Rough figures, taken from calculations and perturbed at random.

Modelling a vertical bismuth telluride/tin monosulfide heterostructure of monolayers (remark: unreliable, as it has next to no gap; this method failed a lab check: barrier for holes) with approximate r²SCAN+rVV10 with HSE06 band edges, one finds that the valence band lineup (SnS measured from Bi2Te3) is 0.5 eV.
With approximate r²SCAN+rVV10, the W_sep for palladium(001) on a gallium nitride (10−10) substrate (remark: this method failed its lab check) is 3.21 J/m².
The approximate hybrid DFT (HSE06) functional places the binding energy E_b ((Al_Sc-V_O)⁰ from Al_Sc⁰ + V_O⁰, energy cost of separating the pair) for an aluminum–vacancy defect pair (Al_Sc–V_O) in cubic Sc2O3 (Ia-3, cubic) at -0.21 eV.
For the energy of segregation from the silicon interior to the interface of the Si0.75Ge0.25/Si(001) heterostructure with an interfacial Ge or Si atom replaced by As (1.69×10¹⁴ per cm²) (remark: the alloy is an ordered stand-in), approximate DFT (r2SCAN) yields about 0.0 eV.
For a system consisting of the Cd-on-Al or Cd-on-Ga substitutional defect at the interface of Al0.5Ga0.5As on (001) GaAs (1.56×10¹⁴ per cm²), the approximate DFT (r2SCAN) segregation energy from bulk GaAs is -0.01 eV.
The relative energy (P-site substitution in the 6th InP atomic layer vs. main interfacial site) for Sb in place of As or P at the interface of In0.5Ga0.5As on InP(001) (1.43×10¹⁴ per cm²), according to approximate DFT (r2SCAN), is 0.1 eV.
Approximate DFT (r2SCAN) | vacancy-mediated manganese diffusion on the molybdenum sublattice in Mo (Im-3m, cubic, bcc) | vacancy formation energy E_f | about 3.0 eV
The approximate DFT (r2SCAN) functional places the partitioning energy (bulk Si0.75Ge0.25 minus bulk Si) for the Si0.75Ge0.25/Si(110) interface containing Cu interstitials (1.19×10¹⁴ per cm²) (remark: the alloy is an ordered stand-in) at about 0.1 eV.
Based on approximate DFT (r2SCAN), the minimum segregation energy for Pd alloyed with Al (T = 800 K) is estimated at -0.43 eV.
Our approximate PBE0 estimate of the (3+/1+) defect level above the top of the valence band for a fluorine–nitrogen defect pair (F_O–N_O) in bixbyite Y2O3 is about 1.89 eV.
The valence band lineup (Si3N4 measured from GaSe) for trigonal silicon nitride (10-10) grown on gallium selenide (0001) [P6_3/mmc], according to approximate r²SCAN+rVV10 with HSE06 band edges, is about -0.70 eV.
As for vacancy-mediated aluminum diffusion on the indium sublattice in InP (F-43m, cubic, zinc-blende, -3 charge state), the migration barrier for 3D percolation with approximate DFT (r2SCAN) comes out at 1.99 eV.
The approximate hybrid DFT (HSE06) data give the binding energy E_b (neutral pair from neutral constituents, energy cost of separating the pair) for a fluorine–magnesium defect pair (F_O–Mg_In) in bixbyite In2O3 as about 2.98 eV.
Going by approximate HSE06 with spin–orbit coupling, the E_seg relative to the bulk for S for Si in the film (site 6, with 7 Ti and 2 Si as neighbours) at a contact of amorphous Ti0.50Si0.50 on Si, wide sample 3 should be about -1.9 eV.
The W_sep that approximate r²SCAN+rVV10 assigns to copper(001) on an aluminum fluoride (10−10) substrate (remark: this method failed a lab check: a work of adhesion's change between two substrates) is 0.53 J/m².
Modelling dihafnium silicide (211) on a CaIn2P2(0001) substrate (remark: this method failed a lab check: work of separation) with approximate r²SCAN+rVV10, one finds that the W_sep is about 2.1 J/m².
